Properties predicted by machine learning for materials that may not exist (not calculations):

Compound; Functional; Remark; Energy of formation from the elements [eV/atom]
amorphous cobalt-arsenic-sulfur (6 at.% Co, 48 at.% As and 46 at.% S); ML-r²SCAN+rVV10; a learned potential made the glass; -0.1
amorphous B29.7Si10.4O49.1N10.8; ML-r²SCAN+rVV10; a learned potential made the glass; -2.3
iron-tungsten-boron-carbon glass (55 at.% Fe, 18 at.% W, 12 at.% B and 15 at.% C); ML-DFT-r2SCAN; a learned potential made the glass; 0.2
amorphous In48Y41Ge11 oxide; ML-r²SCAN+rVV10; a learned potential made the glass; -2.6
tungsten-nickel glass (79 at.% W and 21 at.% Ni); ML-DFT-r2SCAN; a learned potential made the glass; 0.3
amorphous Zr16.6Zn15.8Si6.2O61.4; ML-r²SCAN+rVV10; a learned potential made the glass; -2.9
amorphous Zr46Fe31Hf23 oxynitride with 25% N; ML-r²SCAN+rVV10; a learned potential made the glass; -2.8
niobium-aluminum glass (86 at.% Nb and 14 at.% Al, mass density 3.440 g cm⁻³); ML-r²SCAN+rVV10; a learned potential made the glass; 0.3
amorphous bismuth-nitrogen-hydrogen (42 at.% Bi, 22 at.% N and 36 at.% H, mass density 2.305 g cm⁻³); ML-r²SCAN+rVV10; a learned potential made the glass; 0.0
amorphous Al72Si20Hf8 oxynitride with 23% N; ML-r²SCAN+rVV10; a learned potential made the glass; -2.7
amorphous Si77La13Al10 oxide; ML-r²SCAN+rVV10; a learned potential made the glass; -3.1
amorphous Sn22.7Zn8.7Al2.9W1.8O63.9; ML-r²SCAN+rVV10; a learned potential made the glass; -1.9
amorphous gallium-antimony-tellurium-selenium (8 at.% Ga, 52 at.% Sb, 33 at.% Te and 7 at.% Se); ML-r²SCAN+rVV10; a learned potential made the glass; 0.0
amorphous Ti19.8La8Hf6.9O65.3; ML-r²SCAN+rVV10; a learned potential made the glass; -3.5
amorphous Pb25.7Ga9.6Ge8.3O56.5; ML-r²SCAN+rVV10; a learned potential made the glass; -1.6
amorphous Al27.3Ge10.6O62.1; ML-r²SCAN+rVV10; a learned potential made the glass; -2.7